Bi2 S1 Se2 (space group R3̄m) was studied in ML-r2SCAN+rVV10, where its direction-averaged phonon thermal conductivity of the isotopically pure crystal at room temperature from the Boltzmann transport equation with r2SCAN equals 2.44 W/m·K.
the Ba₃Al/a-SiO₂ interface was studied in ML-r2SCAN meta-GGA (remark: a learned potential made the glass), where its work of separation with slabs frozen at the interface geometry equals 2.75 J/m^2.